Estimated by a model fitted to DFT

Fd-3m LaPt2(111) on P63/m Ti3Se4(10-10) / ML-predicted r2SCAN+rVV10 / work of separation: 2.18 J/m²
hexagonal molybdenum disulfide (0001) with a hexagonal gallium nitride (0001)B overlayer / ML-predicted r2SCAN+rVV10 / work of separation: 0.47 J/m²
Fm-3m Pd(110) on Pnma SrHfO3(010) / ML-predicted r2SCAN+rVV10 (remark: this method failed a lab check: work of separation) / work of separation: 1.76 J/m²
fcc palladium (111) with a bcc niobium (100) overlayer / ML-predicted r2SCAN+rVV10 / work of separation: 4.79 J/m²
orthorhombic Ag₂BaSnS₄ (001) with a tetragonal manganese(II) fluoride (110) overlayer / ML-predicted r2SCAN+rVV10 / work of separation: 0.62 J/m²
orthorhombic osmium diphosphide (001) with a hexagonal aluminum nitride (101̄0) overlayer / ML-predicted r2SCAN+rVV10 / work of separation: 2.9 J/m²
Fm-3m Rh(110) on Fm-3m LaN(100) / ML-predicted r2SCAN+rVV10 (remark: this method failed a lab check: work of separation) / work of separation: 3.19 J/m²
orthorhombic Pd₃S (110) with a cubic tantalum nitride (100) overlayer / ML-predicted r2SCAN+rVV10 / work of separation: 2.53 J/m²
tetragonal Nb₅Ge₃ (110) with a hexagonal cobalt (101̄1) overlayer / ML-predicted r2SCAN+rVV10 / work of separation: 4.2 J/m²
hexagonal PtSb (101̄0) with a hexagonal palladium monotelluride (101̄1) overlayer / ML-predicted r2SCAN+rVV10 / work of separation: 1 J/m²
P6/mmm YB2(10-11) on Pm-3m CsCl(110) / ML-predicted r2SCAN+rVV10 (remark: this method failed a lab check: work of separation) / work of separation: 0.52 J/m²
cubic potassium chloride (110) with an anti-Ruddlesden-Popper Ca₄P₂O (001) overlayer / ML-predicted r2SCAN+rVV10 / work of separation: 0.47 J/m²
P4/mmm FePt(001) on P6/mmm CoSn(10-10) / ML-predicted r2SCAN+rVV10 / work of separation: 3.9 J/m²
monoclinic Ti₈Se₃ (001) with a tetragonal Ta₂Ni (110) overlayer / ML-predicted r2SCAN+rVV10 / work of separation: 3.84 J/m²
chromium (110) deposited on PdCoO₂ (011̄2) / ML-predicted r2SCAN+rVV10 (remark: this method has passed no lab check, and failed one on pairs that react) / work of separation: 3.55 J/m²
tetragonal PdHg (101) with a cubic PtAl (110) overlayer / ML-predicted r2SCAN+rVV10 / work of separation: 2.45 J/m²
Sb(0001) on AlN(10−10) (wurtzite structure) / ML-predicted r2SCAN+rVV10 (remark: this method failed its lab check) / work of separation: 0.7 J/m²
orthorhombic titanium digermanide (111) with a rhombohedral PdCoO₂ (0001) overlayer / ML-predicted r2SCAN+rVV10 / work of separation: 4.02 J/m²
α-Pa (110) with a CaCu5-type YCo₅ (0001) overlayer / ML-predicted r2SCAN+rVV10 / work of separation: 5.01 J/m²
hexagonal potassium antimonide (0001) with a cubic lanthanum hexaboride (111) overlayer / ML-predicted r2SCAN+rVV10 (remark: this method failed a lab check: work of separation) / work of separation: 0.97 J/m²
Pa-3 ZnSe2(100) on F-43m ScPdSb(100) / ML-predicted r2SCAN+rVV10 / work of separation: 1.35 J/m²
C15 ZrW₂ (100) with a hexagonal ruthenium (0001) overlayer / ML-predicted r2SCAN+rVV10 / work of separation: 5.14 J/m²
cubic ZrMo₂ (100) with a L12 HfIr₃ (110) overlayer / ML-predicted r2SCAN+rVV10 / work of separation: 5.93 J/m²
hexagonal magnesium (0001) with a C40 tantalum digermanide (101̄1) overlayer / ML-predicted r2SCAN+rVV10 / work of separation: 1.78 J/m²
rhombohedral gallium oxide (011̄2) with an orthorhombic ruthenium diarsenide (010) overlayer / ML-predicted r2SCAN+rVV10 / work of separation: 0.95 J/m²
Fm-3m PbTe(100) on Pm-3m Ca3PN(100) / ML-predicted r2SCAN+rVV10 / work of separation: 1.08 J/m²
delafossite PtCoO₂ (011̄2) with an orthorhombic Ti₉Se₂ (100) overlayer / ML-predicted r2SCAN+rVV10 / work of separation: 4.7 J/m²
tetragonal Zr₃Te (100) with a cubic scandium trialuminide (100) overlayer / ML-predicted r2SCAN+rVV10 / work of separation: 2.69 J/m²
Td-WTe₂ (001) with a rhombohedral molybdenum diboride (011̄2) overlayer / ML-predicted r2SCAN+rVV10 / work of separation: 1.23 J/m²
Fm-3m ThSe(100) on P21/c LaVO4(010) / ML-predicted r2SCAN+rVV10 (remark: this method failed a lab check: work of separation) / work of separation: 1.04 J/m²
cubic TiW (110) [bcc (110)] with a β′-TaRu (111) overlayer / ML-predicted r2SCAN+rVV10 / work of separation: 4.9 J/m²
hexagonal Sr₃GaN₃ (101̄1) with a perovskite calcium stannate (001) overlayer / ML-predicted r2SCAN+rVV10 / work of separation: 1.18 J/m²